formula; symmetry; theory; result
MgCu2Al9; I41/amd; ML-r2SCAN meta-GGA; formation enthalpy -0.02 eV/atom
SrCu2Sn2Bi4; P4/mmm; ML-r2SCAN meta-GGA; modulus of rigidity 10.9 GPa